PdSnGe in Cmcm, (111) surface; ML-LDA; electron work function 4.56 eV